These calculated values have been blurred a little, so none is exact

- zircon, ZrSiO4, nearest-neighbor pair of phosphorus substituting for silicon and lanthanum on the zirconium site: approximate HSE06 binding energy associated with La_Zr(-1) + P_Si(-1) → La_Zr–P_Si(-2) 0.53 eV
- C-type Y2O3, silicon replacing an yttrium atom next to zirconium in place of one yttrium atom: approximate HSE06 defect-pair binding energy for Si_Y(+2) + Zr_Y(+1) → Si_Y–Zr_Y(+3) -0.61 eV
- 3C-SiC in F-43m, C on Si's site next to N on C's site: approximate HSE06 binding energy for E_F pinned at the conduction band's bottom 0.62 eV
- monoclinic ZrO2, Cl_O-Ga_Zr pair: approximate HSE06 complex binding energy with E_F at the conduction band's bottom 1.4 eV
- zinc-blende CdTe, As on Te's site next to Cl on Te's site: approximate HSE06 binding energy with pair and constituents neutral 1.51 eV
- orthorhombic Si2N2O, V_N vacancy paired with a vacancy on the Si site: approximate HSE06 (remark: v_N–v_Si(-2) can rearrange into a lower defect; v_N–v_Si(-3) can rearrange into a lower defect; v_N–v_Si(-3) may not be converged; v_N–v_Si can rearrange into a lower defect) -2/-3 thermodynamic level (from VBM) 3.21 eV
- Al2O3 in R-3c, interstitial Ni atom, q = +2, corundum, unpaired electrons: 2: approximate r2SCAN (remark: By the program's test, r2SCAN's top is a crossing of two electronic states, and not a smooth saddle) kinetic barrier to long-range diffusion (in all three dimensions) 3.73 eV
- HfZrO4, interstitially diffusing Br [-1], ordered ferroelectric: approximate r2SCAN (remark: In r2SCAN a form with the displaced host atom further from the guest, or the host further rearranged, lies up to 0.6 eV below the lowest compact form) migration barrier (along [1 0 0]) 1.07 eV
- diamond-cubic Ge in Fd-3m, nearest-neighbour configuration of one Sn atom in place of a host Ge atom and a single B atom replacing Ge: approximate HSE06 binding energy when E_F lies at the valence band's top 0.6 eV
- HfO2 in Pca21, migration of interstitial Ar, polar orthorhombic, charge 0: approximate r2SCAN migration enthalpy (along [1 0 0]) 1.64 eV
- GeO2, +3 state of Cr_int, rutile, unpaired electrons: 3: approximate r2SCAN migration barrier (along [1 0 0]) 1.22 eV
- Pt, vacancy-mediated W_Pt (V_Pt partner), fcc: approximate r2SCAN long-range migration barrier (in all three dimensions) 3.06 eV
- anatase TiO2, La_Ti–V_Ti pair in charge state -5: approximate r2SCAN migration energy (along [1 0 0]) 1.98 eV
- β-Si3N4, nearest-neighbour pair of Ge substituting for Si and a single C atom replacing Si: approximate HSE06 thermodynamic charge transition level (-1/-2) from the valence band 4.41 eV
- wurtzite GaN, substitutional In on the Ga sublattice beside Ge replacing a Ga atom: approximate HSE06 binding energy of the neutral pair 0.21 eV
- beta-Ga2O3 in C2/m, complex of In substituting for Ga and Cl substituting for O at nearest-neighbour separation: approximate HSE06 binding energy in the neutral charge state 0.3 eV
- B4 ZnO, Sn occupying one Zn site as a nearest neighbour of Sn at a site normally held by Zn: approximate HSE06 (remark: Sn_Zn–Sn_Zn(+4) may not be converged) complex binding energy for total charge +4 -2.36 eV
- silicon, Ge_Si-N_Si complex: approximate HSE06 location of ε(0/-1) above the valence band edge 0.68 eV
- rutile SnO2 in P42/mnm, fluorine atom occupying an oxygen site next to fluorine on the oxygen site: approximate HSE06 complex binding energy with E_F at mid-gap -0.11 eV
- InP in F-43m, +2 state of Se(P) diffusing via V(P), zinc-blende: approximate r2SCAN (remark: The guest and the vacancy have formal charges of one sign, so they may repel, and be kept together only by the definition) migration barrier (in all three dimensions) 2.07 eV
- zinc-blende GaAs in F-43m, As_Ga-O_As pair: approximate HSE06 +1/-1 charge-state transition energy above the VBM 0.87 eV
- zircon-type HfSiO4, N_O substitutional defect with B on the Si sublattice as its nearest neighbour: approximate HSE06 complex binding energy, B_Si(-1) + N_O(0) → B_Si–N_O(-1) 0.53 eV
- bixbyite In2O3, H_i interstitial beside an extra, interstitial fluorine atom: approximate HSE06 (remark: F_i can rearrange into a lower defect) binding energy of the 0 complex 0.87 eV
- 2H-WSe2 in P63/mmc, 1NN complex of the W vacancy with N on the Se sublattice: approximate HSE06 (remark: N_Se–v_W(0) is lower with its parts further apart) complex binding energy with E_F at the valence band's top -0.02 eV